Estimated by a model fitted to DFT

I4/mmm In(101) on P4/mmm NbIr(100) was studied in ML-estimated r²SCAN+rVV10, where its work of separation per unit area equals 3.41 J m-2.